Rough figures, taken from calculations and perturbed at random

Compound; Symmetry; System; Method; Remark; Result
wurtzite GaN; P63mc; complex of Ca replacing a Ga atom and a Fe atom occupying a Ga site; approximate HSE06; -; binding energy (positive if they attract) (Fermi level at mid-gap) 0.27 eV
α-quartz SiO2; -; nearest-neighbor pair of a Sn atom occupying a Si site and substitutional Al on the Si sublattice; approximate HSE06; some electrons of Al_Si–Sn_Si(-2) may be the host's own; binding energy when E_F lies at the conduction band's bottom -1.16 eV
zircon-type HfSiO4; -; complex of an Al_Si substitution and a V_O vacancy; approximate HSE06; -; binding energy associated with Al_Si(-1) + v_O(-1) → Al_Si–v_O(-2) -0.75 eV
β-Ga2O3; -; Ge substituting for Ga paired with Zr at a Ga site; approximate HSE06; -; binding energy (attraction positive) for Ge_Ga(+1) + Zr_Ga(+1) → Ge_Ga–Zr_Ga(+2) -0.57 eV
cubic In2O3; -; complex of W in place of one In atom and an extra, interstitial H atom; approximate HSE06; -; complex binding energy for total charge +4 -1.14 eV
wurtzite AlN; -; single Zr atom replacing Al next to one Zr atom in place of a host Al atom; approximate HSE06; -; energy released by the reaction Zr_Al(+1) + Zr_Al(+1) → Zr_Al–Zr_Al(+2) -0.42 eV
monoclinic ZrO2; P21/c; one H atom in an interstitial position paired with an interstitial H atom at nearest-neighbour distance; approximate HSE06; -; binding energy (positive if they attract) (between neutral defects) 2.84 eV
C; Fd-3m; nearest-neighbor pair of O in place of one C atom and an O atom occupying a C site; approximate HSE06; -; association energy for O_C(0) + O_C(+1) → O_C–O_C(+1) 4.82 eV
beta-Si3N4; -; O_N-O_i pair; approximate HSE06; the host may rearrange around O_i(-2); energy lowering upon pairing, O_N(+1) + O_i(-2) → O_N–O_i(-1) 3.29 eV
hexagonal La2O3; P-3m1; Al_La-Zr_La complex; approximate HSE06; -; association energy for Al_La(0) + Zr_La(+1) → Al_La–Zr_La(+1) 0.63 eV
crystalline InGaZnO4, with Ga and Zn ordered in rows; -; Sn_Ga-Sn_Ga complex; approximate HSE06; -; binding energy of the +2 complex -0.44 eV
rutile GeO2; P42/mnm; Al_Ge substitution paired with antimony in place of one germanium atom; approximate HSE06; -; pair binding energy for a Fermi level at mid-gap 0.63 eV